The numbers that follow are not calculations or measurements: all are machine-learned estimates of what the specified method would give. Some random noise has been added.

Next is the BaSi$_6$/Si(001) interface with a single nitrogen interstitial (remark: an idealized interface), where estimated DFT (r2SCAN) puts the dopant segregation energy at about -2.74 eV.
We consider Ru$_\text{Al}$-Be$_\text{Al}$ in corundum (Al$_{2}$O$_{3}$), for which the estimated hybrid DFT (HSE06) binding energy (positive if they attract) (between neutral defects) is 1.0 eV.
Estimated hybrid DFT (HSE06) puts the E_bind (neutral defects, positive means attraction) for the Sr–Sc complex (Sr(Si)–Sc(i)) in diamond cubic Si at 2.99 eV.
Note that the estimated hybrid DFT (HSE06) binding energy (positive if they attract) (between neutral defects) for a hafnium–hydrogen defect pair (Hf_i–H_O) in hexagonal La2O3 is 1.9 eV.
In estimated hybrid DFT (HSE06), the Eb (> 0 is attractive) for neutral pair from neutral constituents associated with the complex formed by a substitutional Ga dopant and a substitutional Mg dopant (GaSi–MgSi) in diamond cubic elemental silicon is 0.6 eV.
What does estimated hybrid DFT (HSE06) give for the E<sub>b</sub> for neutral pair from neutral constituents (energy cost of separating the pair) of a beryllium-on-silicon substitution next to a tin-on-silicon substitution in zinc-blende Si<sub>0.5</sub>Ge<sub>0.5</sub> (an ordered alloy)? 0.1 eV.
Result for the Mo/SiGe(001) interface with an extra tantalum atom between lattice sites (remark: an idealized interface), estimated DFT (r2SCAN) level, segregation energy (dopant energy at the best interface site minus that inside the semiconductor): about -2.7 eV.
Within the estimated hybrid DFT (HSE06) approximation, the binding energy Eb for neutral defects (energy released on pairing) for a zirconium–scandium defect pair (Zr_i–Sc_Si) in Si takes the value about 2.5 eV.
Checked the estimated hybrid DFT (HSE06) binding energy (positive if they attract) (between neutral defects) for a rhenium–silicon defect pair (Re_{In}–Si_{P}) in zinc-blende indium phosphide (F-43m) and got 0.50 eV.
We consider the W(110)/anti-CdI2-type Ta$_2$C(01$\bar{1}$1) interface after the addition of chlorine at an areal density of 10.3 nm^-2 (remark: not checked against measurements), for which the estimated DFT (r2SCAN) work of separation (relaxed separated slabs minus the joined interface, per unit area, with the impurity on its preferred side) is 0.99 J/m2.
The estimated DFT (r2SCAN) functional places the segregation energy for the tungsten interstitial at the interface that Si(001) forms with HfSiO$_4$ (remark: an idealized interface; a learned potential made the glass) at 0.17 eV.
